Machine-learning estimates, not calculations

Crystal  Symmetry  Case  Theory  Result
β-Ga2O3  C2/m  substitutional C on the Ga sublattice next to Ti replacing a Ga atom  estimated HSE06  binding energy, neutral complex from neutral partners 0.31 eV
rutile SnO2  P42/mnm  C on O's site next to Ga on Sn's site  surrogate HSE06  defect-pair binding energy for C_O(+6) + Ga_Sn(-1) → C_O–Ga_Sn(+5) 3.78 eV
β-Si3N4  -  gallium substituting for silicon paired with an extra, interstitial oxygen atom  estimated HSE06  pair binding energy at total charge +1 0.63 eV
zinc-blende ZnS  F-43m  F on S's site next to Hf on Zn's site  ML-predicted HSE06  fixed-charge binding energy for F_S(-1) + Hf_Zn(+1) → F_S–Hf_Zn(0) 1.49 eV